Machine-learning estimates, not calculations

| compound | method | remark | ideal work of separation [J m-2] |
|---|---|---|---|
| V(110) on CeO2(110) (fluorite structure) | estimated r2SCAN+rVV10 | this method failed a lab check: a work of adhesion's change between two substrates | 3.3 |
| hexagonal MoN(10-10)/orthorhombic Cs$_2$Se$_3$(010) interface | estimated r2SCAN+rVV10 | this method failed a lab check: work of separation | 0.9 |